Estimated by a model fitted to DFT

When cubic nickel monoaluminide (111) grown on tetragonal cobalt distannide (110) is calculated with surrogate r2SCAN+rVV10, the work of separation (WoS) is 2.52 J/m^2.

When R-3m RbYS2(0001) on Immm K2PtS2(011) is calculated with surrogate r2SCAN+rVV10, the work of separation (WoS) is 0.42 J/m^2.

When P4/mmm FePd(101) on Fm-3m Rh2P(111) is calculated with surrogate r2SCAN+rVV10, the work of separation (WoS) is 2.95 J/m^2.

When tetragonal tantalum phosphide (001) grown on tetragonal lanthanum copper oxyselenide (102) is calculated with surrogate r2SCAN+rVV10 (remark: this method failed a lab check: work of separation), the work of separation (WoS) is 2.18 J/m^2.

We ran surrogate r2SCAN+rVV10 on tetragonal CoPt(001) grown on tetragonal Ta4N5(001) and found that its work of separation (WoS) is 3.07 J/m^2.

When Fm-3m Pt(111) on Pmn21 AgCd2GaS4(100) is calculated with surrogate r2SCAN+rVV10 (remark: this method failed a lab check: work of separation), the work of separation (WoS) is 1.55 J/m^2.

When Pm-3m YAg(100) on P2/c InNbO4(110) is calculated with surrogate r2SCAN+rVV10 (remark: this method failed a lab check: work of separation), the work of separation (WoS) is 3.29 J/m^2.

When I-42d CuGaSe2(110) on R-3m KErS2(0001) is calculated with surrogate r2SCAN+rVV10, the work of separation (WoS) is 0.25 J/m^2.

When fcc silver(111) grown on brownmillerite barium indate (100) is calculated with surrogate r2SCAN+rVV10 (remark: this method failed a lab check: work of separation), the work of separation (WoS) is 1.11 J/m^2.

When hcp erbium(0001) grown on tetragonal TaMoN(001) is calculated with surrogate r2SCAN+rVV10, the work of separation (WoS) is 2.8 J/m^2.

When β′-NbRu(101) grown on orthorhombic zirconium monosilicide (010) is calculated with surrogate r2SCAN+rVV10, the work of separation (WoS) is 3.96 J/m^2.

When orthorhombic Ba2ZnAs2(010) grown on half-Heusler NdPdBi(100) is calculated with surrogate r2SCAN+rVV10, the work of separation (WoS) is 1.18 J/m^2.

We ran surrogate r2SCAN+rVV10 on boron oxide (01−11) covered by iridium(001) (remark: this method failed a lab check: a work of adhesion's change between two substrates) and found that its interfacial cleavage energy is 0.48 J/m^2.

We ran surrogate r2SCAN+rVV10 on hexagonal titanium(10-10) grown on β-PbF2(111) (remark: this method failed a lab check: work of separation) and found that its work of separation (WoS) is 2.56 J/m^2.

We ran surrogate r2SCAN+rVV10 on P-4m2 AlInAs2(112) [zincblende (110)] on Pmc21 ScAlN2(010) [wurtzite (10-10)] and found that its work of separation (WoS) is 1.56 J/m^2.

We ran surrogate r2SCAN+rVV10 on rock-salt PaAs(100) grown on cubic thorium mononitride (100) and found that its work of separation (WoS) is 1.66 J/m^2.